{"compound": "amorphous Fe80B10Ta10", "method": "ML-r²SCAN", "remark": "a learned potential made the glass", "per-atom formation energy [eV per atom]": 0.09}